| compound | symmetry | case | method | result |
|---|---|---|---|---|
| Pb3Mo2O7 | #71 | - | ML-HSE06 | predicted energy gap 0.07 eV |
| Fe2B | #140 | V_{Fe} migration, path: the easiest | ML-r2SCAN on a learned potential's paths | activation energy for migration 1.33 eV |